Approximate values: calculated results with some random noise added.

For a system consisting of a nearest-neighbor V_Ge–V_Si pair in zinc blende SiGe (F-43m, no. 216, modeled as an ordered alloy) (remark: v_Ge–v_Si can rearrange into a lower defect; v_Ge(-1) can rearrange into a lower defect), the approximate hybrid DFT (HSE06) pairing energy for Fermi level in the middle of the gap (positive if bound) is about 1.85 eV.
The short answer is that the approximate DFT (r2SCAN) pairing energy for (V_Se–V_Se)^{+4} from V_Se^{+2} + V_Se^{+2} (positive if bound) for a nearest-neighbor V_Se–V_Se pair in sphalerite ZnSe is about -1.0 eV.
The predicted pairing energy for (P_Si–V_Si)^{0} from P_Si^{+1} + V_Si^{-1} (positive if bound) for a nearest-neighbor P_Si–V_Si pair in zinc blende SiGe (F-43m, no. 216, modeled as an ordered alloy) (remark: P_Si–v_Si can rearrange into a lower defect; P_Si(+1) can rearrange into a lower defect), using approximate DFT (r2SCAN), is about 0.6 eV.
The approximate PBE0 prediction for the pairing energy for (Ga_Zn–Hf_In)^{+2} from Ga_Zn^{+1} + Hf_In^{+1} (positive if bound) of a nearest-neighbor Ga_Zn–Hf_In pair in InGaZnO4 (P2/m, no. 10, modeled as an ordered alloy) is about -0.19 eV.
The approximate hybrid DFT (HSE06) pairing energy for Fermi level in the middle of the gap (positive if bound) for a nearest-neighbor Ga_Al–N_O pair in corundum (Al2O3) is about 0.6 eV.
The approximate DFT (r2SCAN) number for the pairing energy for (Li_Ga–Li_i)^{0} from Li_Ga^{-1} + Li_i^{+1} (positive if bound) of a nearest-neighbor Li_Ga–Li_i pair in wurtzite GaN (P6_3mc, no. 186) is 0.80 eV.
As for C on S's site next to Nb on W's site in 2H-WS2 (P63/mmc), the pairing energy for (C_S–Nb_W)^{-2} from C_S^{-1} + Nb_W^{-1} (positive if bound) with approximate DFT (r2SCAN) comes out at -0.6 eV.
For C on Al's site next to Ge on Al's site in α-Al2O3 (R-3c), approximate hybrid DFT (HSE06) gives the pairing energy for Fermi level in the middle of the gap (positive if bound) as 0.23 eV.
For In on Zn's site next to Si on Zn's site in wurtzite ZnO (P63mc), approximate hybrid DFT (HSE06) gives the pairing energy for Fermi level at the conduction band minimum (positive if bound) as about -1.10 eV.
